# A fitted model's guesses for possibly hypothetical materials (not simulated directly)

Within ML-r2SCAN, RhGaZn2Zr2 (P3m1) is found to have a predicted fundamental gap including spin–orbit effects of 0.0 eV.